Machine-learning estimates, not calculations

| Formula | Space group | Case | Functional | Remark | Result |
|---|---|---|---|---|---|
| aluminum nitride (AlN) | - | pair made of Ti replacing Al and La replacing Al (Ti_Al–La_Al) | estimated DFT-HSE06 | - | pair binding energy (neutral pair from neutral constituents, isolated defects minus complex) 0.2 eV |
| baddeleyite-type hafnium oxide | - | pair made of Na replacing Hf and C replacing O (Na_Hf–C_O) | ML-predicted DFT-HSE06 | - | pair binding energy ((C_O–Na_Hf)^{-2} from C_O^{+1} + Na_Hf^{-3}, isolated defects minus complex) 1.56 eV |
| 4H-silicon carbide | P6_3mc, no. 186 | pair made of Co at an interstitial site and Ge replacing Si (Co_i–Ge_Si) | ML-DFT-HSE06 | - | pair binding energy ((Ge_Si–Co_i)^{0} from Ge_Si^{0} + Co_i^{0}, isolated defects minus complex) 0.04 eV |
| monoclinic ZrO2 | P21/c | Ti on Zr's site next to Ti on Zr's site | ML-DFT-HSE06 | shallow levels aren't counted | (0/−1) thermodynamic transition level above the valence band edge 3.68 eV |
| rutile tin dioxide | P4_2/mnm, no. 136 | pair made of Mn at an interstitial site and H at an interstitial site (Mn_i–H_i) | ML-DFT-HSE06 | - | pair binding energy (Fermi level at the conduction band minimum, isolated defects minus complex) 0.36 eV |
| zincblende SiGe | - | pair made of Sn replacing Ge and Na replacing Ge (Sn_Ge–Na_Ge), ordered mixed crystal | surrogate DFT-HSE06 | - | pair binding energy (Fermi level at the conduction band minimum, isolated defects minus complex) 0.11 eV |
| zirconium silicate (ZrSiO4) | I4_1/amd, no. 141 | pair made of a vacancy on the Zr sublattice and Li replacing Zr (V_Zr–Li_Zr) | ML-DFT-HSE06 | - | pair binding energy ((Li_Zr–V_Zr)^{-7} from Li_Zr^{-3} + V_Zr^{-4}, isolated defects minus complex) -2.46 eV |
| alpha-alumina | - | pair made of a vacancy on the O sublattice and Se replacing O (V_O–Se_O) | ML-DFT-HSE06 | - | pair binding energy ((Se_O–V_O)^{-1} from Se_O^{0} + V_O^{-1}, isolated defects minus complex) 1.24 eV |
| rutile GeO2 | P42/mnm | K on Ge's site next to interstitial O | ML-estimated DFT-HSE06 | - | pair binding energy (neutral pair from neutral constituents, isolated defects minus complex) 1.88 eV |
| gallium nitride (GaN) | - | pair made of a vacancy on the N sublattice and Se replacing N (V_N–Se_N) | ML-estimated DFT-HSE06 | - | pair binding energy ((Se_N–V_N)^{0} from Se_N^{+1} + V_N^{-1}, isolated defects minus complex) 1.22 eV |
| α-quartz silica | - | diffusion of interstitial As, +3 charge state | estimated DFT-r2SCAN | - | migration barrier 0.61 eV |
| diamond (carbon) | - | pair made of a substitutional I atom and a substitutional B atom (I_C–B_C) | surrogate DFT-HSE06 | shallow levels aren't counted | (+1/0) thermodynamic transition level above the valence band edge 3.31 eV |
| fluorite-type calcium fluoride | - | diffusion of interstitial Ga, +1 charge state | ML-DFT-r2SCAN | - | migration barrier 1.11 eV |
| silicon (Si) | - | pair made of Mn at an interstitial site and Cu at an interstitial site (Mn_i–Cu_i) | ML-predicted DFT-HSE06 | - | pair binding energy ((Cu_i–Mn_i)^{0} from Cu_i^{0} + Mn_i^{0}, isolated defects minus complex) 0.87 eV |
| romarchite (tin monoxide) | - | pair made of Zn replacing Sn and Si replacing O (Zn_Sn–Si_O) | ML-predicted DFT-HSE06 | - | pair binding energy (neutral pair from neutral constituents, isolated defects minus complex) 2.04 eV |
| IGZO (InGaZnO4) | P2/m, no. 10 | pair made of Mn at an interstitial site and a vacancy on the Zn sublattice (Mn_i–V_Zn), ordered mixed crystal | estimated DFT-HSE06 | shallow levels aren't counted | (+3/+2) thermodynamic transition level above the valence band edge 0.42 eV |
| tetragonal strontium titanate | - | diffusion of interstitial H, -1 charge state | ML-predicted DFT-r2SCAN | - | migration barrier 0.92 eV |
| germanium (Ge) | - | pair made of Mn at an interstitial site and a substitutional P atom (Mn_i–P_Ge) | surrogate DFT-HSE06 | shallow levels aren't counted | (+1/0) thermodynamic transition level above the valence band edge 0.61 eV |
| β-Ga2O3 | C2/m | Ge on Ga's site next to interstitial Cl | surrogate DFT-HSE06 | - | pair binding energy ((Ge_Ga–Cl_i)^{+1} from Ge_Ga^{+1} + Cl_i^{0}, isolated defects minus complex) -0.04 eV |
| molybdenite (molybdenum disulfide) | P6_3/mmc, no. 194 | pair made of Ge replacing Mo and Ga replacing Mo (Ge_Mo–Ga_Mo) | ML-estimated DFT-HSE06 | - | pair binding energy ((Ga_Mo–Ge_Mo)^{-2} from Ga_Mo^{-1} + Ge_Mo^{-1}, isolated defects minus complex) -0.02 eV |
| zircon-type hafnium silicate | - | pair made of Ni at an interstitial site and N replacing O (Ni_i–N_O) | ML-estimated DFT-HSE06 | shallow levels aren't counted | (+3/+2) thermodynamic transition level above the valence band edge 0.67 eV |
| zinc-blende GaAs | F-43m | O on As's site next to interstitial Be | ML-predicted DFT-HSE06 | - | pair binding energy (Fermi level at the valence band maximum, isolated defects minus complex) -0.03 eV |
| CuAu-I ordered InGaAs2 | P-4m2 | Sc on Ga's site next to W on Ga's site, an ordered alloy | estimated DFT-HSE06 | shallow levels aren't counted | (+2/+1) thermodynamic transition level above the valence band edge 0.22 eV |